compound  space group  case  method  remark  energy of defect formation with the Fermi level at the gap centre [eV]
C6H9KO8  P2_1, No. 4  H antisite on the K site (H_K), at the chemical potential limit most favorable to the defect  ML-r²SCAN with HSE06 band edges  further charges may be stable  1.15
Ca3Ga2As4  Pmc2_1, No. 26  Tl substituting for Ca (Tl_Ca), at the chemical potential limit most favorable to the defect  ML-r²SCAN with HSE06 band edges  further charges may be stable  0.82
Hg4BeSe5  I-4, No. 82  vanadium substituting for Hg, at the chemical potential limit most favorable to the defect  ML-r²SCAN+rVV10 with HSE06 band edges  further charges may be stable  0.55
ZrSn3O8  Immm, No. 71  interstitial Sn (Sn_i), at the chemical potential limit most favorable to the defect  ML-r²SCAN with HSE06 band edges  further charges may be stable  0.74
calcium metavanadate  C2/c, No. 15  Br substituting for O (Br_O), at the chemical potential limit most favorable to the defect  ML-r²SCAN with HSE06 band edges  further charges may be stable  0.63
AgHg2AlTe4  I-42m, No. 121  Fe substituting for Al (Fe_Al), at the chemical potential limit most favorable to the defect  ML-r²SCAN+rVV10 with HSE06 band edges  further charges may be stable  0.45
elemental sulfur  R-3, No. 148  substitutional O (O_S), at the chemical potential limit most favorable to the defect  ML-r²SCAN+rVV10 with HSE06 band edges  further charges may be stable  0.90
NaCaSiO3(OH)  P2_1, No. 4  Pr substituting for Ca (Pr_Ca), at the chemical potential limit most favorable to the defect  ML-r²SCAN with HSE06 band edges  further charges may be stable  0.81